Surrogate-model predictions

[estimated HSE06] α-quartz SiO2 in P3221, P on Si's site next to interstitial C: binding energy evaluated at mid-gap = 0.7 eV
[ML-r2SCAN] SnO2 in P42/mnm, interstitial Ge diffusion, rutile, charge +2: diffusion barrier = 1.09 eV
[ML-estimated HSE06] rutile TiO2, P on the Ti sublattice and a single C atom replacing Ti side by side (remark: shallow levels aren't counted): +3/+2 ionization level above the VBM = 0.4 eV
[ML-predicted r2SCAN] HfO2, I substituting O and migrating via a O vacancy with charge +3, polar orthorhombic: hopping barrier for long-range diffusion = 2.14 eV